Estimated by a model fitted to DFT

{"formula": "monoclinic hafnium oxide", "case": "interstitial In (In_i) diffusion, q=+3", "xc": "ML-r2SCAN", "migration barrier [eV]": 2.36}